CrRe2P3S6 [P-1], at 300 K by ML-r2SCAN meta-GGA → isotopically pure lattice thermal conductivity 22.3 W m-1 K-1